Machine-learning estimates, not calculations

Be(0001) on WSi2(110) (molybdenum disilicide structure); surrogate r2SCAN+rVV10 (remark: this method has passed no lab check, and failed one on pairs that react); work of separation: 2.89 J/m²
cubic MgAu(100) on an orthorhombic Ru5Si3(010) substrate; surrogate r2SCAN+rVV10; work of separation: 2.78 J/m²